Learned estimates of DFT results for real and hypothetical materials.

ML-r2SCAN+rVV10 run on Im-3m tungsten(110) grown on I4/m Ti4O5(001) (remark: this method failed a lab check) finished: work per unit area to separate the interface into two free surfaces = 2.85 J/m^2
ML-r2SCAN+rVV10 run on R-3m GeSb2Te4(0001) on Fm-3m CaS(100) (remark: this method failed a lab check) finished: work per unit area to separate the interface into two free surfaces = 0.33 J/m^2
ML-r2SCAN+rVV10 run on Pm-3m YPd3(111) on P63mc AlN(10-10) (remark: this method failed a lab check) finished: work per unit area to separate the interface into two free surfaces = 2.41 J/m^2
ML-r2SCAN+rVV10 run on P63/mmc gallium selenide (0001) grown on F-43m gallium nitride (110) (remark: this method failed a lab check) finished: work per unit area to separate the interface into two free surfaces = 0.37 J/m^2